Calculated results with some random noise added

Calculations on P on Si's site next to Si on Hf's site in HfSiO4 [I41/amd] with approximate HSE06 yield a +1/0 charge-state transition energy above the VBM of 4.72 eV. With approximate HSE06, we obtain for S on O's site next to Y on Hf's site in monoclinic HfO2 (remark: a level of S_O–Y_Hf may be missing) a binding energy (positive if they attract) (S_O(+2) + Y_Hf(-1) → S_O–Y_Hf(+1)) of 1.02 eV. Calculations on a nearest-neighbor pair of a vacant tungsten site and a molybdenum atom occupying a tungsten site in 2H-WSe2 [P63/mmc] with approximate HSE06 yield a location of ε(0/-1) above the valence band edge of -0.08 eV. With approximate HSE06, we obtain for the Li_Ga substitutional defect and Li occupying one Ga site on neighbouring sites in beta-Ga2O3 [C2/m] (remark: Li_Ga–Li_Ga(-4) may not be converged) a binding energy (positive if they attract) (Li_Ga(-2) + Li_Ga(-2) → Li_Ga–Li_Ga(-4)) of -1.31 eV. Calculations on a complex of Sn on the Si sublattice and a single Ga atom replacing Si at nearest-neighbour separation in α-quartz SiO2 with approximate HSE06 yield a transition level above valence band (0/-1) of 1.4 eV. With approximate r2SCAN, we obtain for mobile interstitial Br in charge state -1 in GaSb [F-43m] (zinc-blende) (remark: In r2SCAN, at the highest saddle, a mostly filled level lies 0.26 eV above the host's conduction edge, so with that method's gap the defect may not hold this charge there) a rate-limiting migration barrier (in all three dimensions) of 0.98 eV. With approximate HSE06, we obtain for Ga on Sn's site next to Ga on Sn's site in litharge-type SnO a 0/-2 charge-state transition energy above the VBM of 1.05 eV. Calculations on the 1NN complex of O occupying one C site with Mg occupying one Si site in 4H-SiC [P63mc] with approximate HSE06 yield a 0/-1 level relative to the VBM of 2.76 eV. With approximate HSE06, we obtain for Al on Zn's site next to a vacancy of O in wurtzite ZnO [P63mc] a binding energy (positive if they attract) (between neutral defects) of -1.22 eV. With approximate HSE06, we obtain for the Se_Si-Sn_Si complex in diamond cubic Si a complex binding energy, Se_Si(0) + Sn_Si(0) → Se_Si–Sn_Si(0) of 0.19 eV. Calculations on Ga on Al's site next to interstitial O in α-Al2O3 with approximate HSE06 yield a transition level above valence band (0/-2) of 3.76 eV. With approximate HSE06, we obtain for a nearest-neighbor pair of silicon replacing a boron atom and a carbon atom occupying a nitrogen site in h-BN [P63/mmc] a binding energy for C_N(0) + Si_B(+1) → C_N–Si_B(+1) of 0.15 eV. Calculations on the Al_La-O_i complex in hexagonal La2O3 [P-3m1] with approximate HSE06 yield a charge transition level (0/-2) below the conduction band minimum of 3.13 eV. With approximate HSE06, we obtain for F on O's site next to N on O's site in anatase TiO2 [I41/amd] a pair binding energy for a Fermi level at the conduction band's bottom of 0.36 eV. With approximate HSE06, we obtain for B on Ga's site next to Cd on Ga's site in wurtzite GaN [P63mc] a position of the 0/-1 level above the VBM of 0.47 eV. Calculations on an empty Ga lattice site and S substituting for As side by side in CuAu-I ordered InGaAs2 (an ordered alloy) with approximate HSE06 (remark: v_Ga can rearrange into a lower defect) yield a pair binding energy at total charge -1 of 0.94 eV. Calculations on a single Ga vacancy directly beside a single Si atom replacing Ga in zinc-blende GaP [F-43m] with approximate HSE06 (remark: Si_Ga–v_Ga can rearrange into a lower defect; v_Ga can rearrange into a lower defect) yield a complex binding energy, Si_Ga(+1) + v_Ga(0) → Si_Ga–v_Ga(+1) of -0.11 eV. Calculations on Mg on Hf's site next to Sc on Hf's site in Hf0.5Zr0.5O2 in hafnia's polar orthorhombic form, with Hf and Zr in alternate (001) planes with approximate HSE06 (remark: the host may rearrange around Mg_Hf–Sc_Hf(0)) yield a 0/-1 thermodynamic level (from VBM) of 0.77 eV. Calculations on the O vacancy paired with the O vacancy in rutile GeO2 with approximate HSE06 yield a fixed-charge binding energy (q = 0) of 1.06 eV. With approximate HSE06, we obtain for Ti at a Mo site beside C at a S site in molybdenite (MoS2) [P63/mmc] a fixed-charge binding energy (q = 0) of -0.01 eV. Calculations on interstitial O next to interstitial O in cubic In2O3 with approximate HSE06 yield a binding energy (positive if they attract) (Fermi level at the conduction band's bottom) of 0.03 eV. Calculations on the -1 state of the interstitial Au atom in ZnTe (zinc-blende) with approximate r2SCAN yield a migration energy (in all three dimensions) of 0.71 eV. With approximate r²SCAN, we obtain for vanadium migration by the interstitial mechanism in BeO [P63mc] (wurtzite, charge +2, unpaired electrons: 3) a migration barrier (within the (0 0 1) plane) of 1.72 eV. Calculations on beryllium at an aluminum site paired with a hydrogen interstitial in wurtzite AlN [P63mc] with approximate HSE06 yield a 0/-2 charge-state transition energy above the VBM of 4.86 eV.